ML-r2SCAN+rVV10 gives Fm-3m Al(111) on Fm-3m Mg2Si(110) (remark: this method failed a lab check) a work of separation of 1.20 J/m².
ML-r2SCAN gives GdYMnN₃ [Ibam] a mean linear thermal expansion at 300 K of 8.3 ppm/K.
ML-HSE06 gives interstitial N in MgGa2GeN4 [Cmc21] (remark: further charges may be stable) a transition level above valence band (0/-1) of 2.69 eV.
ML-r2SCAN with HSE06 band edges gives a native Ac interstitial (Acᵢ) in Ac₂Se₃ [Pnma] (remark: further charges may be stable) a transition level above valence band (+1/0) of 1.56 eV.